ML-r2SCAN predicts that AlMnNi2 (I4/mmm) has a plasma frequency of 6.5 eV.
ML-r2SCAN predicts that the (20-1) face of Sn2NbTi (Pm) has a work function of 4.4 eV.
ML-r2SCAN predicts that HfCr3TlSe8 (R3m) has a hole mass of 1.5 m_e.
ML-GW (G0W0@r2SCAN) gives Cr2Rb2O7 (P-1) an estimated band gap of 5.8 eV.
ML-r2SCAN gives IrPaMg (Pnma) a shear modulus of 38 GPa.
ML-r2SCANh gives Cu2SrGeSe2S2 (P3121) an estimated band gap of 1.9 eV.
ML-r2SCAN+rVV10 gives the (30-2) face of AgNaRbSb (P21/m) a surface energy of 0.4 J/m².
ML-r2SCAN with HSE06 band edges predicts that a Tm dopant on a Mg site (Tm_{Mg}) in MgO (at the allowed chemical potentials that minimize its formation energy) (remark: further charges may be stable) has a formation energy with Fermi level in mid gap of -0.1 eV.
ML-HSE06 gives the (10-10) face of Y2O2SiN2 (P-3m1) (from the bulk band edges) an ionization potential of 4.9 eV.
ML-r2SCAN gives a TiN electrode on a-Al2O3 (remark: a learned potential made the glass; this method failed a lab check) an effective work function of 3.4 eV.
ML-r2SCAN predicts that the (210) surface of HoPt2Zn4 (P42/mnm) has a surface energy of 1.3 J/m².
ML-r2SCAN predicts that Rh2WAl (I4/mmm) has an estimated band gap of 0.0 eV.
ML-r2SCAN predicts that the (310) face of TiTa4N5 (I4/m) has a work function of 3.0 eV.
an ML model of the study of a defect (r2SCAN, against HSE06's band edges) gives a N dopant on an O site (N_{O}) in Nb2O5 (C2/m) (remark: further charges may be stable) a defect's formation energy in mid-gap, under the growth that favours it of 2.4 eV.
ML-RPBE predicts that the (210) surface of LiRuSb (F-43m) has an adsorption energy of H by RPBE of -0.5 eV.
ML-HSE06 predicts that Ga7La8SbO24 (P-1) has an estimated band gap of 3.4 eV.